Machine-learning estimates, not calculations

We ran estimated r²SCAN+rVV10 on Cu(111)/lithium niobate-structured LiTaO3(11−20) (remark: this method failed a lab check: a work of adhesion's change between two substrates) and found that its work of separation is 0.88 J/m².
We ran estimated r²SCAN+rVV10 on Pm-3m TiRe(110) on C2/c MgGeO3(110) (remark: this method failed a lab check: work of separation) and found that its work of separation is 1.65 J/m².
When a film of MoP(10-11) on MgGeN2(100) is calculated with estimated r²SCAN+rVV10 (remark: this method failed a lab check: work of separation), the work of separation is 2.46 J/m².
When a film of TlCl(110) on BAsO4(100) is calculated with estimated r²SCAN+rVV10, the work of separation is 0.23 J/m².
We ran estimated r²SCAN+rVV10 on a film of Zr3Te(110) on PbS(100) (remark: this method failed a lab check: work of separation) and found that its work of separation is 2.8 J/m².
When a film of Na(100) on BaSnF6(11-20) is calculated with estimated r²SCAN+rVV10 (remark: this method failed a lab check: work of separation), the work of separation is 1.39 J/m².
We ran estimated r²SCAN+rVV10 on a film of MgBr2(0001) on SnO2(110) and found that its work of separation is 0.27 J/m².
We ran estimated r²SCAN+rVV10 on Im-3m Na(110) on Immm Li2PdO2(001) (remark: this method failed a lab check: work of separation) and found that its work of separation is 0.78 J/m².
When F-43m ScPtSb(110) on R-3m B6As(10-11) is calculated with estimated r²SCAN+rVV10, the work of separation is 2.21 J/m².
When a film of Re(0001) on SrCaSi(001) is calculated with estimated r²SCAN+rVV10 (remark: this method failed a lab check: work of separation), the work of separation is 2.43 J/m².
When a film of Pd3Sn(111) on VNi3(112) is calculated with estimated r²SCAN+rVV10, the work of separation is 3.72 J/m².
When a film of Co2MnSi(110) on Co2FeGa(100) is calculated with estimated r²SCAN+rVV10, the work of separation is 4.39 J/m².
We ran estimated r²SCAN+rVV10 on a film of ZnF2(100) on PbBr2(100) and found that its work of separation is 0.41 J/m².
When a film of SrTiO3(110) on BaSrTi2O6(100) [perovskite (110)] is calculated with estimated r²SCAN+rVV10, the work of separation is 2.87 J/m².
We ran estimated r²SCAN+rVV10 on a film of PdSe2(001) on GaSb(110) and found that its work of separation is 0.32 J/m².
When a film of V3B2(100) on KTaO3(110) is calculated with estimated r²SCAN+rVV10 (remark: this method failed a lab check: work of separation), the work of separation is 2.6 J/m².